Estimated by a model fitted to DFT

At the surrogate r2SCAN+rVV10 level, a film of B20 PdGa(100) on cubic CoSi(100) shows an ideal work of separation of 2.56 J/m2. At the surrogate r2SCAN+rVV10 level, P63/mmc Mg(10-10) on P6/mmm SrPd5(11-21) shows an ideal work of separation of 2.91 J/m2.